Estimates, from a fitted model

Columns: ML-estimated volume per atom [Å³/atom]; ML-estimated modulus of rigidity [GPa]; ML-estimated formation enthalpy [eV atom⁻¹]; ML-estimated melting temperature T_m [K]
Br11Nb3TlV: 27.0, 12.7, -1.13, 910
B3CoMg3O3: 9.33, 95, -1.96, 1900
BaNa2O4Si: 14.33, 34.8, -2.83, 1600
Ge3H2O9Pb: 11.37, 38.2, -1.55, 1000
Ga3S4: 21.8, 23.6, -1.04, 1300
Ba0.2Ca0.8CuNdO5.08Zn: 12.23, 62, -2.39, 1700
AlBiO6W: 12.27, 65, -2.29, 1500
Na6SnTe4: 31.6, 9.5, -0.86, 1000